All values below are estimates from a machine-learned model of what the named method would give, not calculations or measurements. Some random noise has been added.

For reference, the estimated HSE06 defect-pair binding energy for the first-neighbour pair formed by Sb occupying one O site and substitutional Sb on the Zn site in wurtzite ZnO (remark: all defects neutral) is about 1.9 eV.
The estimated HSE06 pair binding energy for Co occupying one Ge site paired with a single S interstitial at nearest-neighbour distance in SiGe, ordered as zinc blende (the real alloy is random) (remark: all defects neutral) is about 0.95 eV.
Question: For the Pb (fcc)/Si(001) interface with interstitial Li (remark: an idealized interface), what is the segregation energy per atom (most stable interface position minus a position inside the semiconductor) in estimated r2SCAN? Answer: -0.6 eV.
In the estimated r2SCAN description of Au(111) on monoclinic tungsten trioxide-type WO3(001) with 2/3 ML of S between them (remark: not checked against measurements), the film-substrate work of separation (including relaxation, with the impurity remaining on the surface where it is more stable) is 0.1 J/m2.
For the separation energy per unit area (after relaxation, impurity kept on the side that minimizes the energy) for the interface between Sb(0001) and W2B(101) (CuAl2 structure) containing O at a coverage of 1/2 ML (remark: not checked against measurements), the estimated r2SCAN value is 1.1 J/m².
In the case of the Hf5Si3/Si(111) heterointerface hosting a single Cu interstitial (remark: an idealized interface), the segregation energy (final minus initial energy as the dopant leaves the semiconductor interior for the best interface site) from estimated r2SCAN is -1.4 eV.
The estimated HSE06 value of the pair dissociation energy (energy needed to split the neutral pair into isolated neutral defects) for one Sn atom in place of a host Ge atom in the first coordination shell of Te occupying one Ge site in germanium is 0.29 eV.
